Sn0.0625Si0.9375/Ge0.125Si0.875, coherently strained to (001)-oriented Si; ML-HSE06 with spin–orbit coupling (remark: this method failed a lab check); hole barrier from the first layer into the second 0.13 eV
ZrSi contact on GaP(110); ML-r²SCAN; interface energy 0.47 J/m²
Ga0.8125In0.1875As/In0.0625Al0.25Ga0.6875As0.4375Sb0.5625, coherently strained to (001)-oriented GaAs; ML-HSE06 with spin–orbit coupling (remark: this method failed a lab check); electron barrier from the first layer into the second 0.46 eV
amorphous Sn0.85Mg0.11Zn0.04O1.85; ML-r²SCAN (remark: a learned potential made the glass); static dielectric constant 14.3
Pt7RuN16 (space group R-3, #148); ML-r²SCAN; bulk modulus 322 GPa
BaMgSnTe3 (space group P21/m, #11), at 300 K; ML-r2SCAN+rVV10; isotopically pure lattice thermal conductivity 0.82 W/(m K)
C9H20Cl2N2O5Pt (space group P-1, #2); ML-HSE06; estimated band gap 4.16 eV
Pr2ScGaO6 (space group P21/c), (10-2) surface, from the bulk band edges; ML-HSE06 (remark: 4f levels left out); ionization potential 6.62 eV
Cu2ZnGeTeSe3 (space group Cm), Ge vacancy, in the growth that favours it most; ML-r2SCAN+rVV10 with HSE06 band edges (remark: further charges may be stable); formation energy with Fermi level in mid gap 2.62 eV
a-B0.6Si0.4Se1.7 deposited on GaP; ML-r2SCAN with hybrid band edges (remark: a learned potential made the glass; this method failed a lab check); electron barrier 1.47 eV
ordered Sr0.5Ca0.5MgV4O12 (space group C2, #5); ML-r2SCAN+U; mean electron mass 10.6 electron masses
film of pyroxene-type BiGaO3(001) on tetragonal FePt(001), fit 3; ML-r2SCAN+rVV10 (remark: this method failed a lab check); work of separation 2.16 J/m²
ML ZrS3 contacted by VTe2; ML-r2SCAN+rVV10 with HSE06 band edges (remark: this method failed a lab check); electron barrier 0.27 eV
La2Pd5Ge2 (space group P4/mmm, #123); ML-r²SCAN; bulk modulus 113 GPa
Ga0.0625In0.9375As/In0.3125Al0.6875As0.25Sb0.75, coherently strained to (001)-oriented AlAs0.375Sb0.625; ML-HSE06 with spin–orbit coupling (remark: this method failed a lab check); electron barrier from the first layer into the second 1.26 eV
PdAuIn (space group P-6m2, #187); ML-r²SCAN; plasma frequency 7.32 eV
Cs3Rb3Al2Cu3As5(001) surface (space group Pnma, #62), from the bulk band edges; ML-HSE06; ionization potential 2.24 eV
amorphous Al0.62Si0.21Ta0.17O1.775; ML-r2SCAN+rVV10 (remark: a learned potential made the glass); Young's modulus 116 GPa
Sr2MgAs2 (space group Cmc21), O on As's site; ML-HSE06 (remark: further charges may be stable); transition level above valence band (+1/0) 1.46 eV
ZrPd5Pt10 (space group C2/m, #12); ML-r²SCAN; bulk modulus 233 GPa
Immm Rb2PtS2(013) on Pm-3m SrZrO3(110); ML-r2SCAN+rVV10 with HSE06 band edges; valence offset (film less substrate) 2.18 eV
cubic C(100)/cubic Ca3BiN(100) junction; ML-r2SCAN+rVV10 with HSE06 band edges; valence offset (film less substrate) -1.62 eV
KRb2Na3Mg3Ge3O12 (space group P-1), (100) surface; ML-r²SCAN; ionization potential 4.55 eV
LaYFe2Ge6 (space group I4/mmm, #139); ML-r²SCAN; estimated band gap 0.00 eV